Neural-network predictions for real and hypothetical materials (not calculations):

1. orthorhombic TaSrOF₅ in Pmmn, No. 59: ML-r2SCAN total (electronic + ionic) dielectric constant 9.6
2. Bi8O13 in P1: ML-r2SCAN and HSE06 total (electronic + ionic) dielectric constant 39.0
3. Ag2AlScS4 in I-4: ML-r2SCAN total (electronic + ionic) dielectric constant 8.5
4. rhombohedral FeCuF₆ in R-3, No. 148: ML-r2SCAN+U total (electronic + ionic) dielectric constant 9.3
5. orthorhombic Nb₂BaO₆ in Pbcn, No. 60: ML-HSE06 total (electronic + ionic) dielectric constant 19.9
6. trigonal Zn₂OSe in P3m1, No. 156: ML-r2SCAN and r2SCAN+rVV10 total (electronic + ionic) dielectric constant 10.7
7. orthorhombic NiMgSr₂F₈ in Cmc2₁, No. 36: ML-PBE0 total (electronic + ionic) dielectric constant 9.1
8. Al2CaO4 in Cmce: ML-PBE0 total (electronic + ionic) dielectric constant 11.4
9. tetragonal AuYF₆ in P42₁2, No. 90: ML-r2SCAN and HSE06 total (electronic + ionic) dielectric constant 5.55
10. orthorhombic MoLa₃O₇ in Pmn2₁, No. 31: ML-r2SCAN+U and HSE06 total (electronic + ionic) dielectric constant 30.6
11. GdGaO3 in P63cm: ML-HSE06 total (electronic + ionic) dielectric constant 13.4
12. trigonal Zn₃Al₆Se₄S₈ in P-3m1, No. 164: ML-r2SCANh total (electronic + ionic) dielectric constant 8.8